Every entry in this file is a machine-learned estimate of what the listed functional would return, not a calculated or measured result. Some random noise has been added.

Applied to silicon containing the Bi-on-Si substitution and Ag at a site normally held by Si as nearest neighbours, ML-estimated HSE06 gives the binding energy (neutral pair relative to its separate neutral parts, positive if bound) as 1.7 eV.
When a vacancy with three C on neighbouring lattice sites in Si with an extra Pt atom between lattice sites attached (remark: all defects neutral) is treated with ML-estimated HSE06, the incremental interstitial binding energy is 3.2 eV.
Method: ML-estimated HSE06; property: pair binding energy (energy of the isolated neutral defects minus that of the neutral pair); structure: a defect pair in silicon with an extra Ti atom between lattice sites next to Mg on the Si sublattice; value: 2.0 eV.
The short answer is that the ML-estimated HSE06 binding energy (drop in energy from two distant neutral defects to one neutral pair) for an extra H atom between lattice sites in the first coordination shell of the vanadium-on-Si substitution in silicon is 1.8 eV.
Based on ML-estimated HSE06, the binding energy (cost of moving the two defects far apart, all species neutral) for Nb on the Ge sublattice and the Au-on-Si substitution on neighbouring sites in SiGe (F-43m) is estimated at 1.8 eV.
ML-estimated HSE06 puts the defect-pair binding energy (all species neutral, positive for attraction) for the nearest-neighbour configuration of Hf substituting for Si and substitutional Zn on the Ge site in SiGe (F-43m) at 0.73 eV.
Note that the ML-estimated HSE06 neutral-pair binding energy (positive when the pair is more stable than its separate neutral parts) for SiGe, ordered as zinc blende (the real alloy is random) containing the N_i defect and Sb substituting for Ge as nearest neighbours is 0.6 eV.
For reference, the ML-estimated HSE06 total neutral-cluster binding energy for the In2Se2V complex in Si (Fd-3m) is 8.1 eV.
Applied to F occupying one Ge site immediately neighbouring a single S atom replacing Ge in SiGe (remark: all defects neutral), ML-estimated HSE06 gives the defect-defect binding energy as about 2.16 eV.
ML-estimated HSE06 predicts the incremental binding energy (separate cluster and interstitial minus the combined complex, all neutral) for one Pt atom in an interstitial position attached to a vacancy decorated with four N on adjacent substitutional sites in germanium to be about 0.69 eV.
For reference, the ML-estimated HSE06 pair binding energy (neutral charge states, negative if unbound) for substitutional Y next to Mn on the Ge sublattice in germanium is 1.83 eV.
If you need the binding energy (drop in energy from two distant neutral defects to one neutral pair) for a single Zr interstitial and one Mo atom in an interstitial position in adjacent positions in the Si lattice, ML-estimated HSE06 gives 1.35 eV.
In the ML-estimated HSE06 description of one Zn atom in an interstitial position held at a vacancy whose nearest neighbours include three B in Ge (remark: all defects neutral), the interstitial-to-cluster binding energy is 4.5 eV.
In the case of a vacancy decorated with two As and two P on adjacent substitutional sites in germanium (remark: all defects neutral), the cumulative binding energy from ML-estimated HSE06 is 5.9 eV.
Modelling the Ta_i defect as a nearest neighbour of substitutional Na on the Ge site in Ge with ML-estimated HSE06, one finds that the pair binding strength (energy by which the neutral pair lies below its separate neutral constituents) is about 2.64 eV.
